Estimates from a network trained on simulations for possibly hypothetical materials

| Compound | Symmetry | System | Theory | r2SCAN-calculated oxygen adsorption energy ΔE_O [eV] |
|---|---|---|---|---|
| PdSbGa | P2_13 | (100)-oriented surface | ML-r²SCAN | 0.45 |